A fitted model's guesses for known or invented materials (not first-principles results)

With ML-r²SCAN+rVV10, we obtain for monoclinic K3AgHgSe3 (Cm, No. 8) an electron mass parallel to the c-axis of 0.30 m0.

With ML-r²SCAN+U, we obtain for orthorhombic Sr3Fe13As9W2O45 (Imma, No. 74) an electron mass parallel to the c-axis of 4.7 m0.